Surrogate-model predictions for possibly hypothetical materials (not first-principles results)

When a Ga dopant on a Ge site (GaGe) in monoclinic GeSe2 in P21/c (in the growth that favours it most) is calculated with ML-r2SCAN+rVV10 with HSE06 band edges (remark: further charges may be stable), the formation energy (E_F = E_g/2) is 0.3 eV. We ran ML-r2SCAN+rVV10 with HSE06 band edges on a Mn-on-Ho antisite (MnHo) in orthorhombic CsHoMnTe3 in Cmcm (in the growth that favours it most) (remark: further charges may be stable) and found that its formation energy (E_F = E_g/2) is 0.2 eV. When N at an interstitial site (N_i) in triclinic SrSc2(SeO3)4 in P-1 (in the growth that favours it most) is calculated with ML-r2SCAN with HSE06 band edges (remark: further charges may be stable), the formation energy (E_F = E_g/2) is 4.4 eV. We ran an ML model of the study of a defect (r2SCAN+rVV10, against HSE06's band edges) on Sm on Ag's site in CsAgPS3 in P21/c (remark: further charges may be stable) and found that its ΔE_f of the defect at midgap under optimal growth conditions for its formation is 2.9 eV. When H at an interstitial site (H_i) in rhombohedral Pb2SbI in R-3m is calculated with an ML model of the study of a defect (r2SCAN+rVV10, against HSE06's band edges) (remark: further charges may be stable), the ΔE_f of the defect at midgap under optimal growth conditions for its formation is 1.5 eV. We ran ML-r2SCAN with HSE06 band edges on a Si self-interstitial (Si_i) in monoclinic CdSiO3 in C2/c (in the growth that favours it most) (remark: further charges may be stable) and found that its formation energy (E_F = E_g/2) is 2.9 eV. When interstitial O in BiScO3 in P21/m (in the growth that favours it most) is calculated with ML-r2SCAN+rVV10 with HSE06 band edges (remark: further charges may be stable), the formation energy (E_F = E_g/2) is 0.6 eV. We ran ML-r2SCAN+rVV10 with HSE06 band edges on a Br dopant on a Se site (BrSe) in monoclinic YScSe3 in C2/m (in the growth that favours it most) (remark: further charges may be stable) and found that its formation energy (E_F = E_g/2) is -0.5 eV. We ran ML-r2SCAN+rVV10 with HSE06 band edges on a Zr dopant on a Sr site (ZrSr) in tetragonal SrAu2S2 in I41/amd (in the growth that favours it most) (remark: further charges may be stable) and found that its formation energy (E_F = E_g/2) is 2.9 eV. We ran ML-r2SCAN with HSE06 band edges on O vacancy in BiGa3O6 in C2/m (in the growth that favours it most) (remark: further charges may be stable) and found that its formation energy (E_F = E_g/2) is 0.9 eV. We ran ML-r2SCAN+rVV10 with HSE06 band edges on interstitial H in TaW2N5 in Pbca (in the growth that favours it most) (remark: further charges may be stable) and found that its formation energy (E_F = E_g/2) is 0.8 eV. When the S vacancy (VS) in monoclinic ordered CdTe0.5S0.5 in Pm (in the growth that favours it most) is calculated with ML-r2SCAN+rVV10 with HSE06 band edges (remark: further charges may be stable), the formation energy (E_F = E_g/2) is 1.3 eV. When the S vacancy (VS) in monoclinic Hg4GeS6 in Cc (in the growth that favours it most) is calculated with ML-r2SCAN+rVV10 with HSE06 band edges (remark: further charges may be stable), the formation energy (E_F = E_g/2) is 0.2 eV. We ran an ML model of the study of a defect (r2SCAN+rVV10, against HSE06's band edges) on a Sb dopant on a Ge site (SbGe) in monoclinic GeTeS in P21/c (remark: further charges may be stable) and found that its ΔE_f of the defect at midgap under optimal growth conditions for its formation is 1.0 eV. We ran ML-r2SCAN with HSE06 band edges on a F dopant on an O site (FO) in trigonal In2TeO6 in P321 (in the growth that favours it most) (remark: further charges may be stable) and found that its formation energy (E_F = E_g/2) is -0.7 eV. When interstitial Sr in Sr2GeTe4 in Ama2 (in the growth that favours it most) is calculated with ML-r2SCAN+rVV10 with HSE06 band edges (remark: further charges may be stable), the formation energy (E_F = E_g/2) is 1.5 eV.